Machine-learning estimates, not calculations

Formula; Method; Remark; Work of separation [J/m²]
tetragonal ThOS(001) on top of tetragonal Cu2S(101); ML-predicted r²SCAN+rVV10; -; 0.8
orthorhombic V6Si5(110) on top of trigonal Ho2O2Se(01-11); ML-predicted r²SCAN+rVV10; this method failed a lab check: work of separation; 1.57